Estimated by a model fitted to DFT

We ran estimated r2SCAN+rVV10 on F-43m ZnSe(110) on P63/mmc InGaO3(0001) and found that its W_sep is 1.1 J m-2.
When RuGa₂(001) (Fddd)/LaSeF(0001) (P6₃/mmc) is calculated with estimated r2SCAN+rVV10, the W_sep is 1 J m-2.
We ran estimated r2SCAN+rVV10 on PbS(111) (Fm3̄m)/SnO₂(100) (P4₂/mnm) and found that its W_sep is 0.4 J m-2.
We ran estimated r2SCAN+rVV10 on Pm-3n Mo3Ge(100) on P-31c Ti6O(10-10) and found that its W_sep is 4.8 J m-2.
When V(110) on VC(001) (rock salt structure) is calculated with estimated r2SCAN+rVV10 (remark: this method has passed no lab check, and failed one on pairs that react), the W_sep is 4.8 J m-2.
When Mo(110) (Im3̄m)/Hf₂Ge(211) (I4/mcm) is calculated with estimated r2SCAN+rVV10, the W_sep is 4.6 J m-2.
We ran estimated r2SCAN+rVV10 on V₃Si(100) (Pm3̄n)/Co₂MnSi(110) (Fm3̄m) and found that its W_sep is 4.1 J m-2.
We ran estimated r2SCAN+rVV10 on Cmcm NbB(010) on Pnma SrCO3(101) (remark: this method failed a lab check: work of separation) and found that its W_sep is 0.9 J m-2.